Approximate values from a learned model for real and hypothetical materials

| formula | symmetry | theory | max. longitudinal piezo voltage constant g [mV m/N] |
|---|---|---|---|
| B1 Ga1 Se1 Te3 Zn1 | P1 | ML-r2SCAN+rVV10 and r2SCAN | 24 |